Approximate values from a learned model for real and hypothetical materials:

ML-r2SCAN with HSE06's shift run on amorphous Hf21.7Mg11.3Al10.4O29.5N27.2 (remark: a learned potential made the glass; this method failed a lab check) finished: predicted Tauc optical gap = 3.6 eV
ML-r²SCAN run on KFeO2 [R-3m, no. 166] finished: ε_s = 17
ML-r2SCAN+rVV10 with HSE06 band edges run on GeSe2 [P21/c, no. 14], F at the Se position (remark: further charges may be stable) finished: charge-state transition level (-/0) referenced to the VBM = 1.3 eV
ML-r2SCAN with HSE06's shift run on amorphous In81W13Ge6 oxide (remark: a learned potential made the glass; this method failed a lab check) finished: predicted Tauc optical gap = 3.0 eV
ML-HSE run on Ti15Sn8SiO48 [C2, no. 5] finished: predicted energy gap = 3.8 eV
ML-r2SCAN on a learned potential's paths run on BaCaGa4O8 [Imm2, no. 44], migration of the Ba vacancy, ion charge: 2, path: the easiest finished: migration energy = 2.0 eV
ML-r²SCAN run on CaPbTi2O6 [Amm2, no. 38] finished: m_h = 0.9 mₑ
ML-r²SCAN run on AgCr2Se4 [R-3m], (0001) surface finished: electron work function = 5.3 eV